## tetragonal Pt₆HgFeSe₄S₄ [No. 129]
ML-r2SCAN results
incompressibility: 107 GPa